Approximate values: calculated results with some random noise added.

Approximate r²SCAN+rVV10 with HSE06 band edges predicts the conduction band lineup (PtO$_{2}$ measured from WSi$_{2}$N$_{4}$) for 1L-PtO$_{2}$/1L-WSi$_{2}$N$_{4}$ to be -1.93 eV.
Turning to 1L-PtS$_{2}$/1L-WSSe, the approximate r²SCAN+rVV10 with HSE06 band edges conduction band lineup (PtS$_{2}$ measured from WSSe) amounts to -1.02 eV.
Note on 1L-InSe/1L-WTeSe: conduction band lineup (InSe measured from WTeSe) with approximate r²SCAN+rVV10 with HSE06 band edges is about -0.34 eV.
The table lists the approximate r²SCAN+rVV10 with HSE06 band edges conduction band lineup (PtTeSe measured from GaGeTe) for 1L-PtTeSe/1L-GaGeTe as -0.44 eV.
Within the approximate r²SCAN+rVV10 with HSE06 band edges approximation, the conduction band lineup (PbFI measured from HfSe$_{2}$) for 1L-PbFI/1L-HfSe$_{2}$ takes the value 0.40 eV.
With exchange and correlation described by approximate r²SCAN+rVV10 with HSE06 band edges, the conduction band lineup (SnSe$_{2}$ measured from SnS) for 1L-SnSe$_{2}$/1L-SnS (remark: unreliable, as it has next to no gap) is -1.4 eV.
The approximate r²SCAN+rVV10 with HSE06 band edges functional places the conduction band lineup (HfNCl measured from Mo$_{0.5}$W$_{0.5}$Te$_{2}$) for 1L-HfNCl/1L-Mo$_{0.5}$W$_{0.5}$Te$_{2}$ at about -0.63 eV.
If you need the conduction band lineup (WS$_{2}$ measured from GaSe) for 1L-WS$_{2}$/1L-GaSe, approximate r²SCAN+rVV10 with HSE06 band edges gives -0.11 eV.
Turning to Cu2WS4 on Bi2Se3, the approximate r²SCAN+rVV10 with HSE06 band edges conduction band lineup (Cu$_{2}$WS$_{4}$ measured from Bi$_{2}$Se$_{3}$) amounts to about 1.84 eV.
Density functional theory with approximate r²SCAN+rVV10 with HSE06 band edges puts the conduction band lineup (MgPSe$_{3}$ measured from BiOBr) for 1L-MgPSe$_{3}$/1L-BiOBr at 1.64 eV.
